Estimates from a network trained on simulations for real and hypothetical materials:

ML-DFT (r2SCAN) run on CuHg3Pd5(0001) (P-31m) finished: surface energy = 0.95 J/m²
ML-DFT (r2SCAN) run on Ba5V3O12F (P63/m), (12-30) surface finished: surface energy = 0.57 J/m²